tetragonal intermetallic Ba2MgZn4Sn3 (P-4m2, no. 115)
functional: ML-r²SCAN
interband ε2 (3 eV): 16.7

cubic ordered CoSi0.5Ge0.5 (Fm-3m, no. 225)
functional: ML-r²SCAN
interband ε2 (3 eV): 13.6

Y5PdSn2 (Pbam)
functional: ML-r²SCAN
interband ε2 (3 eV): 9.4

ThGe (Fm-3m)
functional: ML-r²SCAN
interband ε2 (3 eV): 12.8

tetragonal intermetallic Pt4Rh5In (P4/mmm, no. 123)
functional: ML-r²SCAN
interband ε2 (3 eV): 13.3

orthorhombic intermetallic BaPdBi2 (Cmcm, no. 63)
functional: ML-r2SCAN+rVV10
interband ε2 (3 eV): 9.5

MgAuPdGa (F-43m)
functional: ML-r²SCAN
interband ε2 (3 eV): 13.4

orthorhombic ordered Ba0.5Ca0.5Sn (Pmmn, no. 59)
functional: ML-r²SCAN
interband ε2 (3 eV): 14.0

Sr2AlGa2 (C2/m)
functional: ML-r²SCAN
interband ε2 (3 eV): 12.1

La5B3Ir3Rh2Au8 (Cmcm)
functional: ML-r²SCAN
interband ε2 (3 eV): 13.0

orthorhombic strontium lutetium silver germanide Sr6Lu3Ag6Ge14 (Imm2, no. 44)
functional: ML-r²SCAN
interband ε2 (3 eV): 14.3

hexagonal ordered HoSe0.5S0.5 (P6_3/mmc, no. 194)
functional: ML-r²SCAN
interband ε2 (3 eV): 2.93